ML estimates for real and hypothetical materials

With ML-HSE06 + spin-orbit coupling, we obtain for the junction between AlSb and AlAs0.375Sb0.625, (001) orientation, at the in-plane lattice constant of MnTe (remark: this method failed a lab check) a VBO (AlSb − AlAs0.375Sb0.625) of 0.05 eV. Calculations on the junction between Si0.71875Ge0.28125 and Si, (110) orientation, at the in-plane lattice constant of Ge with ML-HSE06 + spin-orbit coupling (remark: this method failed a lab check) yield a VBO (Si0.71875Ge0.28125 − Si) of 0.14 eV.